{"compound": "Y₃AlS₆", "space_group": "R3̄", "method": "ML-r²SCAN0", "ion-clamped dielectric constant": 5.15}
{"compound": "La₂Zr₂O₅S₂", "space_group": "I4/mmm", "method": "ML-HSE", "ion-clamped dielectric constant": 4.68}
{"compound": "Ti4Ta2O13", "space_group": "Ima2", "method": "ML-r²SCAN", "electronic dielectric permittivity ε_el (r2SCAN meta-GGA)": 6.05}
{"compound": "BaYKSeS₂", "space_group": "Cmcm", "method": "ML-r²SCAN and r²SCAN+rVV10", "ion-clamped dielectric constant": 4.67}